# Learned estimates of DFT results for possibly hypothetical materials (not calculations)

Within ML-r²SCAN, melt-quenched amorphous Ti₇₁Al₁₅Na₁₄ (remark: a learned potential made the glass) is found to have a ρ of 3.66 g/cm^3. Within ML-r2SCAN+rVV10, amorphous Sb3Se78Te19 (remark: a learned potential made the glass) is found to have a ρ of 4.66 g/cm^3. amorphous Zn77Sn9In7Ga7 oxide was studied in ML-r2SCAN+rVV10 (remark: a learned potential made the glass), where its ρ equals 5.82 g/cm^3. glassy 56.2Al₂O₃·43.8MgO was studied in ML-r2SCAN+rVV10 (remark: a learned potential made the glass), where its ρ equals 3.05 g/cm^3. melt-quenched amorphous Mo₅₉Al₂₅Y₁₆ was studied in ML-r²SCAN (remark: a learned potential made the glass), where its ρ equals 7.05 g/cm^3. amorphous Si69Mo26Zr5 oxynitride with 17% N was studied in ML-r2SCAN+rVV10 (remark: a learned potential made the glass), where its ρ equals 3.27 g/cm^3. Within ML-r2SCAN+rVV10, glassy 65WO₃·35SrO (remark: a learned potential made the glass) is found to have a ρ of 5.65 g/cm^3. glassy Hf₀.₇₇Si₀.₁₆Al₀.₀₇O₀.₇₈₆N₀.₇₈₆ was studied in ML-r2SCAN+rVV10 (remark: a learned potential made the glass), where its ρ equals 8.70 g/cm^3. glassy 48.1Y₂O₃·51.9GeO₂ was studied in ML-r2SCAN+rVV10 (remark: a learned potential made the glass), where its ρ equals 5.01 g/cm^3. Within ML-r²SCAN, melt-quenched amorphous Ti₃₈Fe₂₈B₃₄ (remark: a learned potential made the glass) is found to have a ρ of 5.54 g/cm^3. amorphous Si91B9 oxynitride with 35% N was studied in ML-r2SCAN+rVV10 (remark: a learned potential made the glass), where its ρ equals 2.49 g/cm^3. Within ML-r2SCAN+rVV10, amorphous Si89Dy11 oxide (remark: a learned potential made the glass) is found to have a ρ of 2.81 g/cm^3. glassy 55La₂O₃·45ZrO₂ was studied in ML-r2SCAN+rVV10 (remark: a learned potential made the glass), where its ρ equals 6.03 g/cm^3. melt-quenched amorphous Mo₄₇Ni₂₀Ta₁₃P₂₀ was studied in ML-r²SCAN (remark: a learned potential made the glass), where its ρ equals 10.02 g/cm^3. melt-quenched amorphous Cu₈₅La₁₅ was studied in ML-r²SCAN (remark: a learned potential made the glass), where its ρ equals 8.00 g/cm^3. Within ML-r2SCAN+rVV10, glassy 82HfO₂·13PbO·5TiO₂ (remark: a learned potential made the glass) is found to have a ρ of 9.06 g/cm^3.